Estimates for ideal, clean interfaces

{"compound": "NiTe2 (0001)/NiSb (10-10) stack", "method": "estimated r2SCAN+rVV10", "work of separation W_sep [J m⁻²]": 0.6}
{"compound": "Hf5Ge3 (10-10)/MoB (001) stack", "method": "estimated r2SCAN+rVV10", "work of separation W_sep [J m⁻²]": 4.5}
{"compound": "MoSi2 (001)/RuGe (100) stack", "method": "estimated r2SCAN+rVV10", "remark": "this method failed a lab check: work of separation", "work of separation W_sep [J m⁻²]": 3.7}
{"compound": "Ag2GeS3 (110)/hexagonal MoTe2 (0001) stack", "method": "estimated r2SCAN+rVV10", "work of separation W_sep [J m⁻²]": 0.3}
{"compound": "CuAu3 (100)/cubic ZnS (100) stack", "method": "estimated r2SCAN+rVV10", "remark": "this method failed a lab check: work of separation", "work of separation W_sep [J m⁻²]": 1.3}
{"compound": "IrSi (011)/LaOF (001) stack", "method": "estimated r2SCAN+rVV10", "remark": "this method failed a lab check: work of separation", "work of separation W_sep [J m⁻²]": 1}
{"compound": "LuPd (100)/Nb3B2 (111) stack", "method": "estimated r2SCAN+rVV10", "work of separation W_sep [J m⁻²]": 3.7}
{"compound": "Mo (100)/Gd2BiO2 (103) stack", "method": "estimated r2SCAN+rVV10", "work of separation W_sep [J m⁻²]": 2.7}
{"compound": "PdCoO2 (01-12)/Ge (110) stack", "method": "estimated r2SCAN+rVV10", "remark": "this method failed a lab check: work of separation", "work of separation W_sep [J m⁻²]": 1.6}
{"compound": "YNi2 (100)/AcH2 (111) stack", "method": "estimated r2SCAN+rVV10", "work of separation W_sep [J m⁻²]": 2}
{"compound": "NiAl (110)/X1 oxyorthosilicate-type La2SiO5 (−101) interface", "method": "estimated r2SCAN+rVV10", "remark": "this method failed a lab check: a work of adhesion's change between two substrates", "work of separation W_sep [J m⁻²]": 1.3}
{"compound": "TiAl(101) on VN(110) (rock salt structure)", "method": "estimated r2SCAN+rVV10", "remark": "this method has passed no lab check, and failed one on pairs that react", "work of separation W_sep [J m⁻²]": 3.8}
{"compound": "CaTi2O4 (001)/Nb3Pt (110) stack", "method": "estimated r2SCAN+rVV10", "work of separation W_sep [J m⁻²]": 2.8}
{"compound": "Sb2S3 (100)/Ba4Sb2O (001) stack", "method": "estimated r2SCAN+rVV10", "work of separation W_sep [J m⁻²]": 0.7}
{"compound": "tetragonal GeO2 (100)/BaHfN2 (001) stack", "method": "estimated r2SCAN+rVV10", "work of separation W_sep [J m⁻²]": 0.9}
{"compound": "P4/mmm TaRu(101) on Pnma Pt2Ge3(100)", "method": "estimated r2SCAN+rVV10", "work of separation W_sep [J m⁻²]": 3.5}
{"compound": "Cu (111)/ZnGeAs2 (110) stack", "method": "estimated r2SCAN+rVV10", "remark": "this method failed a lab check: work of separation", "work of separation W_sep [J m⁻²]": 1.8}
{"compound": "ThNi2 (10-10)/Sm2O2Se (01-11) stack", "method": "estimated r2SCAN+rVV10", "remark": "this method failed a lab check: work of separation", "work of separation W_sep [J m⁻²]": 2}
{"compound": "Pm-3m SrHg(110) on Pm-3m MgPd(111)", "method": "estimated r2SCAN+rVV10", "work of separation W_sep [J m⁻²]": 2.1}
{"compound": "HfSiS (001)/TaRu (110) stack", "method": "estimated r2SCAN+rVV10", "work of separation W_sep [J m⁻²]": 1.9}
{"compound": "CdO (100)/Cs2TeCl6 (100) stack", "method": "estimated r2SCAN+rVV10", "work of separation W_sep [J m⁻²]": 0.2}
{"compound": "TiSb2 (101)/Ni3Sn4 (100) stack", "method": "estimated r2SCAN+rVV10", "work of separation W_sep [J m⁻²]": 2.4}
{"compound": "Pd (001)/ζ-Fe2N-type Mo2C (101) interface", "method": "estimated r2SCAN+rVV10", "remark": "this method has passed no lab check, and failed one on pairs that react", "work of separation W_sep [J m⁻²]": 4}
{"compound": "Bi2O2S (021)/NaInSe2 (01-12) stack", "method": "estimated r2SCAN+rVV10", "work of separation W_sep [J m⁻²]": 0.4}